Machine-learning estimates for real and hypothetical materials (not simulated directly).

Compound, Symmetry, Method, Result
PdTl₈H₆, Pm3̄m, ML-HSE06 hybrid DFT, estimated band gap 0.00 eV
SnAlAg₆, P4/mmm, ML-r2SCAN meta-GGA, heat of formation 0.02 eV/atom
monolayer bismuth oxyiodide in contact with cobalt disilicide (111), -, ML-r2SCAN+rVV10, energy per unit area to separate the interface into unrelaxed slabs 0.28 J m-2
(101̄1) Ti₃SiTe₆ surface, R3, an ML model of the study of adsorption in HSE06 (starting from r2SCAN+rVV10's structures), adsorption energy E_ads of CO calculated with the HSE06 hybrid functional -0.83 eV